Surrogate-model predictions for materials that may not exist (not simulated directly).

[ML-r²SCAN with hybrid band edges] a-Ti0.8B0.2O1.9 gate dielectric on SiGe (remark: a learned potential made the glass; this method failed a lab check): CBO (Ti0.8B0.2O1.9 relative to SiGe) = 0.6 eV
[ML-r²SCAN with hybrid band edges] a-Zr0.6Tm0.4O1.8 gate dielectric on Si (remark: a learned potential made the glass; this method failed a lab check; 4f levels left out): CBO (Zr0.6Tm0.4O1.8 relative to Si) = 1.4 eV
[ML-r²SCAN with hybrid band edges] a-Si0.7Y0.3O1.59N0.18 gate dielectric on InAs (remark: a learned potential made the glass; this method failed a lab check): CBO (Si0.7Y0.3O1.59N0.18 relative to InAs) = 4.2 eV
[ML-r²SCAN with hybrid band edges] a-Ti0.7Sn0.3O2 gate dielectric on GaN (remark: a learned potential made the glass; this method failed a lab check): CBO (Ti0.7Sn0.3O2 relative to GaN) = 0.5 eV
[ML-r²SCAN with hybrid band edges] a-Zr0.8Y0.2O1.16N0.5 gate dielectric on GaN (remark: a learned potential made the glass; this method failed a lab check): CBO (Zr0.8Y0.2O1.16N0.5 relative to GaN) = 0.8 eV
[ML-r²SCAN with hybrid band edges] a-Sc0.5Hf0.5O1.27N0.32 gate dielectric on ML WS2 (remark: a learned potential made the glass; this method failed a lab check): CBO (Sc0.5Hf0.5O1.27N0.32 relative to WS2) = 1.9 eV
[ML-r²SCAN with hybrid band edges] a-P2Zr2O9 gate dielectric on AlGaAs2 (remark: a learned potential made the glass; this method failed a lab check): CBO (P2Zr2O9 relative to AlGaAs2) = 1.6 eV
[ML-r²SCAN with hybrid band edges] a-Y0.8Nb0.2O1.7 gate dielectric on 4H-SiC (remark: a learned potential made the glass; this method failed a lab check): CBO (Y0.8Nb0.2O1.7 relative to 4H-SiC) = -0.2 eV
[ML-r²SCAN with hybrid band edges] a-Mg0.7Sr0.3O gate dielectric on GaN (remark: a learned potential made the glass; this method failed a lab check): CBO (Mg0.7Sr0.3O1 relative to GaN) = 1.1 eV
[ML-r²SCAN with hybrid band edges] a-Al0.6Sn0.4O1.7 gate dielectric on GaN (remark: a learned potential made the glass; this method failed a lab check): CBO (Al0.6Sn0.4O1.7 relative to GaN) = 0.1 eV
[ML-r²SCAN with hybrid band edges] a-Al0.8Zr0.2O1.6 gate dielectric on Si (remark: a learned potential made the glass; this method failed a lab check): CBO (Al0.8Zr0.2O1.6 relative to Si) = 1.6 eV
[ML-r²SCAN with hybrid band edges] amorphous Al0.5Zr0.5O1.27N0.32 on GaN (remark: a learned potential made the glass; this method failed a lab check): CBO (Al0.5Zr0.5O1.27N0.32 relative to GaN) = 1.4 eV
[ML-r²SCAN with hybrid band edges] a-P0.8Al0.2O2.3 gate dielectric on ML MoS2 (remark: a learned potential made the glass; this method failed a lab check): CBO (P0.8Al0.2O2.3 relative to MoS2) = 2.9 eV
[ML-r²SCAN with hybrid band edges] a-Y0.5Si0.5O1.07N0.46 gate dielectric on ML MoS2 (remark: a learned potential made the glass; this method failed a lab check): CBO (Y0.5Si0.5O1.07N0.46 relative to MoS2) = 2.7 eV
[ML-r²SCAN with hybrid band edges] amorphous La0.7Ga0.3O1.5 on monolayer MoS2 (remark: a learned potential made the glass; this method failed a lab check): CBO (La0.7Ga0.3O1.5 relative to MoS2) = 3.4 eV
[ML-r²SCAN with hybrid band edges] a-Ca0.9Dy0.1O1.05 gate dielectric on GaAs (remark: a learned potential made the glass; this method failed a lab check; 4f levels left out): CBO (Ca0.9Dy0.1O1.05 relative to GaAs) = 1.4 eV